Surrogate-model predictions:

B3 aluminum antimonide, diffusion of interstitial aluminum, ion charge: 3, path: the easiest by ML-r2SCAN+rVV10 on a learned potential's paths -> migration energy barrier 0.78 eV
Na2LiVS4 (space group Fddd), neutral Li vacancy, Li-rich by ML-r2SCAN+rVV10 -> defect formation energy 3.64 eV
CuMg5O6 (space group C2/m) by ML-r2SCANh -> formation energy per atom -2.61 eV per atom
Ca2SiB2O7 (space group P-421m) by ML-r2SCAN, quasi-harmonic to first order -> r²SCAN orientation-averaged coefficient of linear thermal expansion at room temperature 7.6 ppm/°C